Surrogate-model predictions for real and hypothetical materials.

Within ML-DFT (r2SCAN), TbCoSn intermetallic (space group Pnma) is found to have a maximum plasma frequency of 1.71 eV.
TaVCu14 intermetallic (space group P4/mmm) was studied in ML-DFT (r2SCAN), where its maximum plasma frequency equals 3.80 eV.
Within ML-DFT (r2SCAN), calcium gold germanide (Ca2AuGe3) (space group P2/m) is found to have a maximum plasma frequency of 3.12 eV.
Within ML-DFT (r2SCAN), Fe3RhPt12 (space group P4/mmm) is found to have a maximum plasma frequency of 4.79 eV.
ordered BeMg0.5Zn1.5Ga2 (space group P-4m2) was studied in ML-DFT (r2SCAN), where its maximum plasma frequency equals 7.77 eV.
Within ML-DFT (r2SCAN), Hf3Zr12Nb3Ni14 intermetallic (space group P4/mmm) is found to have a maximum plasma frequency of 3.95 eV.
Sc4InAsO (space group Cmcm) was studied in ML-DFT (r2SCAN), where its maximum plasma frequency equals 2.26 eV.
IrAg2Zn8 intermetallic (space group Immm) was studied in ML-DFT (r2SCAN), where its maximum plasma frequency equals 6.57 eV.
ScFeGa2 intermetallic (space group Pnma) was studied in ML-DFT (r2SCAN), where its maximum plasma frequency equals 2.12 eV.
Li3Tb2Sb3 (space group Pmm2) was studied in ML-DFT (r2SCAN), where its maximum plasma frequency equals 0.78 eV.
Within ML-DFT (r2SCAN), Sc5Rh6Au intermetallic (space group Immm) is found to have a maximum plasma frequency of 4.08 eV.
Within ML-DFT (r2SCAN), Ba6CuAl (space group I4/mmm) is found to have a maximum plasma frequency of 2.30 eV.
Li9PdAl2 intermetallic (space group P4/mmm) was studied in ML-DFT (r2SCAN), where its maximum plasma frequency equals 5.44 eV.
Sr3Pd4Al7 intermetallic (space group C2/m) was studied in ML-DFT (r2SCAN), where its maximum plasma frequency equals 4.73 eV.
Within ML-r2SCAN+rVV10, LiTeI4 (space group Cccm) is found to have a maximum plasma frequency of 5.86 eV.
Fe6Ge2Si (space group Amm2) was studied in ML-DFT (r2SCAN), where its maximum plasma frequency equals 3.56 eV.
Nb2CS (space group P63/mmc) was studied in ML-DFT (r2SCAN), where its maximum plasma frequency equals 5.48 eV.
Within ML-DFT (r2SCAN), La4YSc8Tl10Pd9 (space group P-3m1) is found to have a maximum plasma frequency of 2.75 eV.
LaIrSn2 intermetallic (space group Immm) was studied in ML-DFT (r2SCAN), where its maximum plasma frequency equals 4.05 eV.
Zr7In4Ag18Se6 (space group P-31m) was studied in ML-DFT (r2SCAN), where its maximum plasma frequency equals 3.12 eV.
strontium zinc phosphide (SrZnP2) (space group Pnma) was studied in ML-r2SCAN+rVV10, where its maximum plasma frequency equals 1.19 eV.
Within ML-DFT (r2SCAN), gallium nickel bismuth oxide (Ga6NiBiO2) (space group Pnnm) is found to have a maximum plasma frequency of 5.26 eV.
Rh3Cu2Al7 intermetallic (space group R-3m) was studied in ML-DFT (r2SCAN), where its maximum plasma frequency equals 5.75 eV.
Within ML-DFT (r2SCAN), HoIn intermetallic (space group Pbcm) is found to have a maximum plasma frequency of 2.94 eV.